Estimates, from a fitted model

Columns: ML-estimated band gap [eV]; ML-estimated room-temperature thermal conductivity [W/(m K)]; ML-estimated bulk modulus [gigapascals]; ML-estimated enthalpy of formation from the elements [eV per atom]
SrLuClO2: 5.67 3.4 84 -3.42
RbHoZn₄Ga₂Te₉: 1.48 0.9 27.5 -0.73
TlO₂: 1.92 6.0 146 -0.57
Ag2Ga2S5: 2.58 0.9 53 -0.60
Cd₀.₈Mg₀.₂Cl₂: 5.76 1.3 24.7 -1.51
Ru₀.₉₉Rh₀.₀₁S₁.₉₅: 1.36 19 193 -0.70
Na2SiHgTe4: 1.18 0.50 22.7 -0.53
AgGa₀.₇₅In₀.₂₅Te₂: 1.20 1.1 39.1 -0.31
KH₃O₂: 6.28 2.1 21.4 -1.33
Ag₁₀GeCa₃O₂₀: 1.47 3.3 96 -0.86
BaCaC2N4: 4.05 4.0 62 -0.86
SrSc2(SeO3)4: 4.85 1.6 36.8 -2.06
Be₂TeO: 2.06 12 84 -1.47
CrAsS₄: 1.15 3.8 25.5 -0.43
Ca0.9Ba0.1TiO3: 3.33 3.5 173 -3.46
Gd₆Ti₂Mn₃Se₁₂S₄: 0.84 1.0 64 -1.65
LiNd₂Rh₃O₈: 1.66 3.0 155 -2.16
Sn₀.₀₈Hg₀.₉₂Se: 0.72 0.59 49.4 -0.25
Pb0.5Sn0.5Se: 0.23 1.0 48.2 -0.46
LiCl0.8I0.2: 7.36 1.4 28.4 -1.95
GdAl₃Zn₂O₈: 5.47 4.1 166 -3.10
AgBaS₃Sm: 2.45 1.0 54 -1.86
Ca6Y2Al4O15: 6.34 2.2 120 -3.50
Li₂H₃Hf₃N₃O₄: 3.51 2.9 119 -2.04
RbBaP₃O₉: 7.48 1.2 39.2 -2.74
Zn₃Fe₂Si₆O₁₈: 3.27 4.2 131 -2.62
Sm₂Ti₃S₄O₁₇: 3.04 1.9 58 -2.51
Ca₀.₇Sr₀.₃Mg₂N₂: 3.09 5.4 103 -0.98
Rb2HgSnSe4: 2.07 0.54 18.8 -0.83
Ir₆Ga₃₂Se₂₁: 1.43 2.3 71 -0.63
Al₀.₅₅In₀.₄₅As: 1.66 7.6 69 -0.45